Approximate values: calculated results with some random noise added.

We consider Na₂S(111) deposited on hexagonal CdS(10-10), for which the approximate r2SCAN+rVV10 with HSE06 band edges VBM of the film relative to the substrate is about -0.36 eV.
For Ca on Ga's site next to P on N's site in wurtzite GaN (P63mc) (remark: Ca_Ga–P_N can rearrange into a lower defect), the approximate hybrid DFT (HSE06) binding energy (positive means attraction) for neutral pair from neutral constituents is about 0.47 eV.
Question: For Ge_Si-S_O in α-quartz silicon(IV) oxide, what is the binding energy (positive means attraction) for Ge_Si (q = -1) + S_O (q = 0) ⇌ (Ge_Si-S_O) (q = -1) in approximate PBE0? Answer: 1.03 eV.
The approximate r2SCAN+rVV10 with HSE06 band edges data give the CBM of the film relative to the substrate for AlGa₃N₄(010) [wurtzite (11-20)] deposited on AlGaAs₂(100) [zincblende (110)] as about 0.3 eV.
Approximate hybrid DFT (HSE06) predicts the binding energy (positive means attraction) for V_O (q = +2) + V_O (q = +2) ⇌ (V_O-V_O) (q = +4) for a vacancy of O next to a vacancy of O in InGaZnO4 (P2/m, an ordered alloy) (remark: v_O–v_O(+4) may not be converged) to be -0.50 eV.
If approximate PBE0 is used for Al_Ga-C_O in monoclinic gallium sesquioxide (remark: Al_Ga–C_O(+4) has rearranged away from the named sites), the resulting binding energy (positive means attraction) for Al_Ga (q = 0) + C_O (q = +4) ⇌ (Al_Ga-C_O) (q = +4) is -0.1 eV.
The entry for SrTiO₃(100) deposited on ZrS₃(001) records the approximate r2SCAN+rVV10 with HSE06 band edges CBM of the film relative to the substrate as about 2.4 eV.
With exchange and correlation described by approximate DFT (r2SCAN), the migration barrier for 3D diffusion for diffusion of interstitial Ni in CdTe (cadmium(II) telluride) (charge state 0) (remark: The lowest form's or the saddle's largest moves, in the smaller cell and then in HSE06, add up to over 0.8 Å, so HSE06's value is less sure) is about 0.2 eV.
Approximate DFT (r2SCAN) puts the single-vacancy formation energy for Rh-vacancy-assisted migration of Rh-site Cr in Rh (elemental rhodium) at about 1.69 eV.
Entry for diffusion of interstitial P in ZnO (zinc monoxide) (charge state +3) (remark: In r2SCAN a form with the displaced host atom further from the guest, or the host further rearranged, lies up to 0.3 eV below the lowest compact form; At the lowest form or the saddle a carrier is only weakly bound, and spreads over much of the supercell): approximate DFT (r2SCAN) upper limit on E_mig for 3D diffusion = about 1.8 eV.
In the approximate DFT (r2SCAN) description of diffusion of interstitial N in hcp titanium (#194), the migration barrier for 3D diffusion is about 2.27 eV.
Note on a Sn₃W/a-SiO₂ gate stack (remark: a learned potential made the glass): unrelaxed work of separation with approximate DFT (r2SCAN) is 0.28 J m-2.
This section concerns C_N-V_Al in AlN (aluminium nitride) (remark: C_N–v_Al(+5) can rearrange into a lower defect; C_N–v_Al(+5) may not be converged; C_N–v_Al can rearrange into a lower defect; C_N(+4) may not be converged; v_Al can rearrange into a lower defect), whose binding energy (positive means attraction) for C_N (q = +4) + V_Al (q = +1) ⇌ (C_N-V_Al) (q = +5) in approximate DFT (r2SCAN) is about 6.7 eV.
